ML-r²SCAN+rVV10 with HSE06 band edges gives P63/mmc Tb(0001) on Ia-3 Y2O3(110) (remark: this method failed a lab check; 4f levels left out) an electron barrier of 0.92 eV. ML-r²SCAN+rVV10 with HSE06 band edges predicts that the NbAs(101)/Ag<sub>2</sub>SiS<sub>3</sub>(001) interface (remark: this method failed a lab check) has an electron barrier of 0.94 eV. ML-r²SCAN+rVV10 with HSE06 band edges predicts that the CoSi(110)/SrZnO<sub>2</sub>(001) interface (remark: this method failed a lab check) has an electron barrier of 0.57 eV. ML-r²SCAN+rVV10 with HSE06 band edges predicts that the PdCoO<sub>2</sub>(01-12)/NaHoS<sub>2</sub>(10-14) interface (remark: this method failed a lab check; 4f levels left out) has an electron barrier of 1.57 eV. ML-r²SCAN+rVV10 with HSE06 band edges gives the TaN(10-10) [P-62m]/CaMg<sub>2</sub>N<sub>2</sub>(0001) interface (remark: this method failed a lab check) an electron barrier of 1.29 eV. ML-r²SCAN+rVV10 with HSE06 band edges gives the Ag(111)/Ba<sub>3</sub>In<sub>2</sub>O<sub>6</sub>(001) interface (remark: this method failed a lab check) an electron barrier of -0.03 eV. ML-r²SCAN+rVV10 with HSE06 band edges gives P63/mmc Ti(0001) on Fm-3m NdN(100) (remark: this method failed a lab check; 4f levels left out) an electron barrier of -0.45 eV. ML-r²SCAN+rVV10 with HSE06 band edges gives I4/mcm Ta2Ni(110) on R-3m B6P(0001), fit 3 (remark: this method failed a lab check) an electron barrier of 1.03 eV. ML-r²SCAN+rVV10 with HSE06 band edges gives the Ca(111)/MnS(100) interface (remark: this method failed a lab check) an electron barrier of 0.88 eV. ML-r²SCAN+rVV10 with HSE06 band edges gives the Ta<sub>4</sub>N<sub>5</sub>(001)/ZnSe(110) interface (remark: this method failed a lab check) an electron barrier of 0.65 eV. ML-r²SCAN+rVV10 with HSE06 band edges gives the Al(111)/NaH(100) interface (remark: this method failed a lab check) an electron barrier of 1.79 eV. ML-r²SCAN+rVV10 with HSE06 band edges predicts that the NbRh<sub>3</sub>(110)/Bi<sub>2</sub>In<sub>4</sub>S<sub>9</sub>(001) interface (remark: this method failed a lab check) has an electron barrier of 0.59 eV. ML-r²SCAN+rVV10 with HSE06 band edges predicts that the Cu<sub>2</sub>SnTe<sub>3</sub>(010)/InGaN<sub>2</sub>(110) [wurtzite (10-10)] interface (remark: this method failed a lab check) has an electron barrier of -0.03 eV. ML-r²SCAN+rVV10 with HSE06 band edges predicts that the Ti(0001)/YSF(0001) interface, fit 2 (remark: this method failed a lab check) has an electron barrier of 0.47 eV. ML-r²SCAN+rVV10 with HSE06 band edges gives the PdCoO<sub>2</sub>(01-12)/NaMgAs(101) interface (remark: this method failed a lab check) an electron barrier of 1.23 eV. ML-r²SCAN+rVV10 with HSE06 band edges gives the Hf(0001)/AgI(110) interface (remark: this method failed a lab check) an electron barrier of 0.46 eV.